Estimates, from a fitted model

# ML-estimated hardness [HV]; ML-estimated shear modulus G [GPa]; ML-estimated total thermal conductivity [W/m·K]
Ca6Al3PdH3O14 is 783, 56, 2.61
Ag₀.₈Sb₀.₂ [P6₃/mmc, no. 194] is 170, 20.4, 35.4
Ni₀.₄₈Cr₀.₅₂ is 260, 107, 44.6
Rh3O is 450, 82, 22.2
RbP is 150, 9.1, 1.19
CRb is 110, 6.9, 2.14
Sm₂Ni₁.₇₃₇Rh₀.₁₉₃Cd is 380, 28.9, 12.6
In₇AlSb₈ is 280, 23.0, 4.66
La₀.₉₈Er₀.₀₂B₅.₈₆ is 2400, 122, 98
La2Ge2Fe is 512, 35.8, 1.52
In₂Te₄.₉₆Rh₀.₀₄ is 110, 13.4, 0.438
Tb₃ReB₄₀ is 3000, 190, 44.8
NbAg7Se6 is 100, 13.6, 0.297
B2Pt3N6 is 1300, 77, 43.1
Eu₀.₆Ca₀.₄B₆ is 2800, 114, 13.6
Sr₂Ce₂Sc₃N₇ is 1100, 81, 4.74
Ta0.71Pb0.29 is 360, 45.0, 8.6
Ta₂TeO₆ is 777, 63, 2.63
PdIS is 160, 12.2, 4.91
HfTiVPWAu5 is 480, 58, 5.0
Nd₂DyTe₄S is 220, 28.7, 0.93
LaNi is 160, 13.8, 19.1
FeGe₄ is 490, 61, 9.6
TaCu₂AuSe₄ is 240, 19.3, 2.02